A fitted model's guesses for materials that may not exist (not first-principles results):

amorphous Bi80N20 oxynitride with 40% N
functional: ML-r2SCAN+rVV10
remark: a learned potential made the glass
formation energy E_f: -0.76 eV per atom

I4/mmm WSi2(001) on Fm-3m BaF2(111)
functional: ML-r2SCAN+rVV10
remark: this method failed a lab check
work of separation W_sep: 0.74 J m-2

trigonal Cs6NaCr2BO11 (P-3m1)
functional: ML-r2SCAN
remark: without LO-TO splitting
highest Γ-point phonon frequency: 1092 cm^-1

palladium in molybdenum at 600 K
functional: ML-r2SCAN
ΔG_seg (bulk → GB): -1.17 eV

CrSi4P4 (P1)
functional: ML-r2SCAN
remark: without LO-TO splitting
highest Γ-point phonon frequency: 504 cm^-1

tetragonal Y2PdPt3Si4 (P-4m2)
functional: ML-r2SCAN
plasma frequency ωp: 4.84 eV

GaAs0.125P0.625Sb0.25/In0.3125Ga0.6875As0.9375P0.0625 heterojunction, strained to GaAs (001)
functional: ML-HSE06 + spin-orbit coupling
remark: this method failed a lab check
ΔEv (first layer relative to the second layer): -0.01 eV

ScRuPdSb2 (Immm)
functional: ML-HSE06
estimated energy band gap: 0.00 eV

Au3Cu–AlN(000-1) interface
functional: ML-r2SCAN with HSE06 band edges
remark: this method failed a lab check
electron Schottky barrier: 4.10 eV

ScPd6Bi (P4/mmm)
functional: ML-r2SCAN
shear modulus μ: 56 GPa

non-crystalline Ag–Ge–Te–Se (26 at.% Ag, 24 at.% Ge, 13 at.% Te and 37 at.% Se)
functional: ML-r2SCAN with HSE06's shift
remark: a learned potential made the glass; this method failed a lab check
estimated Eg (Tauc): 0.75 eV

TiB on ZnO(10-10)
functional: ML-r2SCAN with HSE06 band edges
remark: this method failed a lab check
electron Schottky barrier: -0.16 eV

non-crystalline NbTeSiOx (Nb:Te:Si = 75:19:6)
functional: ML-r2SCAN+rVV10
remark: a learned potential made the glass
density (d): 4.35 g/cm^3

monoclinic Bi7MoGa24S48 (Cm)
functional: ML-HSE06
estimated energy band gap: 1.85 eV

rhombohedral Li4Ta3NbO12 (R3), Co-on-Li substitution, at the allowed chemical potentials that minimize its formation energy
functional: ML-r2SCAN with HSE06 band edges
remark: further charges may be stable
formation energy (EF = Eg/2): -0.85 eV

rhombohedral Ta20Cu3Si5Ni2 (R-3)
functional: ML-r2SCAN
plasma frequency ωp: 2.17 eV

P4/mbm Mo3B2(100) on Fd-3m Ge(110)
functional: ML-r2SCAN+rVV10 with HSE06 band edges
remark: this method failed a lab check
electron Schottky barrier: 0.64 eV

non-crystalline zinc gallium tungsten oxide (Ga/(Zn+Ga+W) = 0.15, W/(Zn+Ga+W) = 0.05)
functional: ML-r2SCAN+rVV10
remark: a learned potential made the glass
formation energy E_f: -1.69 eV per atom

triclinic Li2CaPuO4 (P-1)
functional: ML-r2SCAN
effective mass (holes): 10.2 m_e

I4122 CdAs2(100) on P-3m1 BaMg2Bi2(0001)
functional: ML-r2SCAN+rVV10 with HSE06 band edges
ΔEv (film relative to the substrate): -0.76 eV

orthorhombic Ta6Mo5Os (Immm), neutral Ta vacancy defect, Ta-rich regime
functional: ML-r2SCAN
E_f: 4.08 eV

triclinic AcTa2O5N (P-1)
functional: ML-HSE06
estimated energy band gap: 3.68 eV

amorphous Y58As42 oxide
functional: ML-HSE06
remark: a learned potential made the glass
estimated energy gap including band tails: 4.90 eV

CsKCaI4 (R-3), (11-20) surface
functional: ML-r2SCAN+rVV10
ionisation energy: 6.03 eV

amorphous C65H35 at 2.521 g/cm³
functional: ML-r2SCAN+rVV10
remark: a learned potential made the glass
formation energy E_f: 0.31 eV per atom

K2Cu2SeS (Amm2), interstitial Se, in the growth that favours it most
functional: ML-r2SCAN+rVV10 with HSE06 band edges
remark: further charges may be stable
formation energy (EF = Eg/2): 1.26 eV

Ba2Cd3In (Cm)
functional: ML-r2SCAN+rVV10
ΔHf: -0.43 eV per atom

orthorhombic iridium disulphide (Pnma)
functional: ML-r2SCAN
high-frequency relative permittivity: 15.5

cubic AlSb(111)B/tetragonal InGaP2(001) [zincblende (100)] stack
functional: ML-r2SCAN+rVV10 with HSE06 band edges
ΔEv (film relative to the substrate): 0.34 eV

monoclinic yttrium oxide fluoride (P21/c), H interstitial defect, at the allowed chemical potentials that minimize its formation energy
functional: ML-r2SCAN with HSE06 band edges
remark: further charges may be stable
formation energy (EF = Eg/2): 1.52 eV

cubic B4Sb3As (P-43m), F interstitial defect
functional: an ML model of the study of a defect (r2SCAN+rVV10, against HSE06's band edges)
remark: further charges may be stable
defect formation energy for a midgap Fermi level, minimized over the allowed atomic chemical potentials: 2.93 eV

interface between crystalline Ti3Ni and amorphous Al2O3, interfacial oxygen 4.5 nm⁻²
functional: ML-r2SCAN
remark: a learned potential made the glass
unrelaxed W_sep: 3.09 J m-2